Estimated by a model fitted to DFT

V(110) on O-ended PtCoO2(0001) (delafossite structure) | ML-estimated r2SCAN+rVV10 (remark: this method has passed no lab check, and failed one on pairs that react) | work of separation 6.21 J/m²
cubic ScS(100) grown on hexagonal Pd2Si(11-21) | ML-estimated r2SCAN+rVV10 | work of separation 1.68 J/m²
fcc Al(110) grown on cubic TiIr3(111) | ML-estimated r2SCAN+rVV10 | work of separation 3.86 J/m²
Fm-3m Al(100) on P-3m1 SrZn2P2(10-11) | ML-estimated r2SCAN+rVV10 (remark: this method failed a lab check: work of separation) | work of separation 0.75 J/m²